# ML estimates

Q: What does ML-r2SCAN+rVV10 with HSE06 band edges give for a Se vacancy in Ba1 Se3 Zr1 (Pnma) (remark: further charges may be stable)?
A: The transition level above valence band (+1/0) is 1.05 eV.